Estimates, from a fitted model

# ML-estimated hardness [HV]; ML-estimated average atomic volume [Å³ per atom]
Rb$_{2}$Mg$_{3}$S$_{4}$: 154 25.4
DyMn$_{2}$Sn$_{21}$Au$_{25}$: 232 21.2
Ta$_{2}$SiC: 942 13.37
MgPt: 343 15.41
La7Si2Pd4: 338 26.2
YCo$_{2}$S$_{2}$: 385 15.37
Se$_{7}$Ru$_{2}$Sc$_{2}$: 366 20.5
tetragonal H$_{17}$Si$_{31}$ [P$\bar{4}$n2, #118]: 500 17.68
Cu$_{2}$Ge: 441 13.33
Hf$_{2}$Ag: 228 20.4
HfNbSe6: 211 22.7
Yb$_{0.02}$Si$_{0.99}$NiGe$_{0.01}$N$_{2}$O$_{0.03}$: 1730 10.07
Cr$_{0.42}$W$_{0.58}$: 649 14.17
ZrTaSi: 1204 17.65
Hf$_{0.1}$Cr$_{0.9}$Sb$_{0.94}$: 499 19.52
SnO$_{3}$: 666 12.35